Rough figures, taken from calculations and perturbed at random.

If approximate r2SCAN is used for As on N's site next to Zn on Ga's site in wurtzite GaN (P63mc) (remark: As_N–Zn_Ga can rearrange into a lower defect), the resulting lowest energy found relative to the nearest pair (charge -1, 4.54 Å apart) is 0.21 eV.
Evaluating the lowest energy found relative to the nearest pair (charge +1, 3.22 Å apart) for Cl on O's site next to Ga on Al's site in alpha-Al2O3 (R-3c) with approximate r2SCAN gives about 0.1 eV.
Note on N on S's site next to Re on W's site in 2H-WS2 (P63/mmc): lowest energy found relative to the nearest pair (charge 0, 5.06 Å apart) with approximate r2SCAN is about -0.2 eV.
The lowest energy found relative to the nearest pair (charge -1, 4.61 Å apart) for the P(S)–W(Mo) center in 2H-molybdenum(IV) sulfide, according to approximate r2SCAN, is about -0.09 eV.
The approximate r2SCAN prediction for the lowest energy found relative to the nearest pair (charge 0, 3.53 Å apart) of the N(O)–P(Si) center in quartz (silicon dioxide) (P3221) is about 1.57 eV.
Note that the approximate r2SCAN lowest energy found relative to the nearest pair (charge -2, 4.56 Å apart) for the Ca(La)–N(O) center in rhombohedral perovskite lanthanum aluminum oxide is 0.1 eV.
For reference, the approximate r2SCAN lowest energy found relative to the nearest pair (charge +2, 4.56 Å apart) for the Ga(Zn)–In(Zn) center in wurtzite zinc(II) oxide is -0.29 eV.
Note on the Ge(Y)–v(O) center in cubic yttrium(III) oxide: lowest energy found relative to the nearest pair (charge +3, 4.49 Å apart) with approximate r2SCAN is about 0.99 eV.
In the approximate r2SCAN description of the Ba(Hf)–v(O) center in monoclinic hafnium dioxide, the lowest energy found relative to the nearest pair (charge 0, 3.92 Å apart) is about 2.2 eV.
Density functional theory with approximate r2SCAN puts the lowest energy found relative to the nearest pair (charge +1, 4.01 Å apart) for the Bi(Ge)–Sn(Ge) center in diamond-cubic germanium (Fd-3m) at about -0.11 eV.
Result for the Al(Ga)–C(Ga) center in wurtzite gallium(III) nitride (P63mc), approximate r2SCAN level, lowest energy found relative to the nearest pair (charge +1, 4.5 Å apart): about -0.21 eV.
If you need the lowest energy found relative to the nearest pair (charge -2, 4.53 Å apart) for the N(O)–Y(Hf) center in zircon-type hafnium orthosilicate, approximate r2SCAN gives -0.23 eV.
The approximate r2SCAN result for the lowest energy found relative to the nearest pair (charge -3, 4.5 Å apart) of F on O's site next to a vacancy of Zr in HfZrO4 (Pc, an ordered alloy) (remark: F_O–v_Zr can rearrange into a lower defect) is about 0.83 eV.
In the approximate r2SCAN description of the N(O)–Si(Zn) center in zincite (zinc(II) oxide), the lowest energy found relative to the nearest pair (charge +1, 3.23 Å apart) is about 0.76 eV.
